Rough figures, taken from calculations and perturbed at random

The 1NN complex of substitutional Si on the Hf site with substitutional Al on the Hf site in polar orthorhombic HfO2 was studied in approximate HSE06 (remark: the host may rearrange around Al_Hf–Si_Hf(+2); the host may rearrange around Al_Hf(+1)), where its binding energy (positive if they attract) (Al_Hf(+1) + Si_Hf(+1) → Al_Hf–Si_Hf(+2)) equals 0.84 eV.
Within approximate r2SCAN, interstitial Ru diffusion in GaN in P63mc (wurtzite, charge +2) (remark: At the highest saddle the closed shell isn't the lowest electronic state; If the spin changes on the way, to 2 unpaired electrons, the barrier in r2SCAN could be as low as 2.25 eV; If the spin changes on the way, to 2 unpaired electrons, the barrier in HSE06 could be as low as 2.46 eV) is found to have a migration barrier (within the (0 0 1) plane) of 2.36 eV.